Compound; Space group; Theory; SOC-corrected cohesive energy [eV atom⁻¹]
trigonal Au2Co13Nb2ScV2; P-31m; ML-r2SCAN meta-GGA; 4.7
cubic Ba2HgPo; Fm-3m; ML-r²SCAN+rVV10; 2.9